intermetallic Ta6NiAl2 (P-62m) / ML-DFT (r2SCAN) / vibrational free energy (298 K) -16 meV/atom
KH (Fm-3m) / ML-r2SCAN+rVV10 / vibrational free energy (298 K) 26 meV/atom
Mg3Zr3TiTe16Pd (P-1) / ML-DFT (r2SCAN) / vibrational free energy (298 K) -50 meV/atom
KAs4N7 (I2_13) / ML-DFT (r2SCAN) / vibrational free energy (298 K) 54 meV/atom
CaBiMnGaO6 (Pc) / ML-r2SCAN+U / vibrational free energy (298 K) 32 meV/atom
Mn4Mo3As12S6 (R3m) / ML-DFT (r2SCAN) / vibrational free energy (298 K) -8 meV/atom
SeSnO4 (C2/m) / ML-r2SCAN+U / vibrational free energy (298 K) 39 meV/atom
RbMn3Cr2O8(OF)6 (R-3m) / ML-DFT (r2SCAN) / vibrational free energy (298 K) 39 meV/atom
intermetallic ScNbCoAl3 (P6_3mc) / ML-DFT (r2SCAN) / vibrational free energy (298 K) 11 meV/atom
lutetium chromium oxide Lu8Cr2O17 (P2_1/c) / ML-r2SCAN+rVV10 / vibrational free energy (298 K) 31 meV/atom
Li10Cd3Sn5Hg2Se5S15 (R3) / ML-DFT (r2SCAN) / vibrational free energy (298 K) -14 meV/atom
niobium rhenium silicide Nb4ReSi (P4/mcc) / ML-DFT (r2SCAN) / vibrational free energy (298 K) -8 meV/atom
manganese iron chromium oxide MnFeCrO4 (Imma) / ML-r2SCAN+U / vibrational free energy (298 K) 47 meV/atom
manganese iron tungsten oxide Mn2FeWO6 (P-1) / ML-r2SCAN+U / vibrational free energy (298 K) 31 meV/atom
LaScO3 (Pnma) / ML-DFT (r2SCAN) / vibrational free energy (298 K) 28 meV/atom
BaSbO3 (P21/c) / ML-DFT (r2SCAN) / vibrational free energy (298 K) 8 meV/atom